Estimates, from a fitted model

# ML-estimated static permittivity
MnFeO3 = 19
Na2MgH4(SO5)2 = 6.2
Te3Se2H13N3O14 = 9
NdBa2AsO6 = 19
Ba2Nb0.6V0.4InLa0.036O6.05 = 29
BaHfAl2P2O11 = 9
Ca0.25Hg0.75F2 = 9
InFe0.96Al0.04O3 = 17